Surrogate-model predictions

Formula; Theory; Remark; Work of separation W_sep [J/m2]
Pb(001)–scheelite-type CaMoO₄(001) interface; ML-predicted r2SCAN+rVV10; this method failed a lab check: a work of adhesion's change between two substrates; 0.35
MoSi₂(101) grown on TiIr₃(110); ML-predicted r2SCAN+rVV10; -; 5.24
Pbam Ti9Se2(010) on R-3m BaGeF6(10-10); ML-predicted r2SCAN+rVV10; this method failed a lab check: work of separation; 0.86
Co(0001)–cuprite-type Cu₂O(111) interface; ML-predicted r2SCAN+rVV10; this method failed a lab check: a work of adhesion's change between two substrates; 2.32
ScNi₂(111) grown on cubic CuI(110); ML-predicted r2SCAN+rVV10; this method failed a lab check: work of separation; 1.8
Pm-3m Ti3AlC(110) on R-3c IrF3(10-14); ML-predicted r2SCAN+rVV10; this method failed a lab check: work of separation; 5.87
Pnma CuSbS2(001) on R-3m Ge4As2Te7(0001); ML-predicted r2SCAN+rVV10; -; 0.36
Ru(101̄0) grown on Sb₂S₃(100); ML-predicted r2SCAN+rVV10; this method failed a lab check: work of separation; 2.81
BaSnO₃(100) grown on LaSeF(101̄0); ML-predicted r2SCAN+rVV10; -; 0.88
P21/c MoO2(100) on R-3m KBiS2(11-20); ML-predicted r2SCAN+rVV10; this method failed a lab check: work of separation; 0.65
SrO(100) grown on Y₃TaO₇(010); ML-predicted r2SCAN+rVV10; -; 0.93
Zr(0001)–rutile-type ZnF₂(100) interface; ML-predicted r2SCAN+rVV10; this method has passed no lab check, and failed one on pairs that react; 2.9
Ccce AuSn4(010) on Fm-3m Pd(111); ML-predicted r2SCAN+rVV10; -; 2.85
Pm-3m TiTc(111) on Imm2 Cu2GeTe3(101); ML-predicted r2SCAN+rVV10; -; 3.69
ZnSe(111)B grown on AgCuS(001); ML-predicted r2SCAN+rVV10; -; 1.55
Pm-3m YAg(110) on R-3c Al2O3(01-12); ML-predicted r2SCAN+rVV10; this method failed a lab check: work of separation; 1.44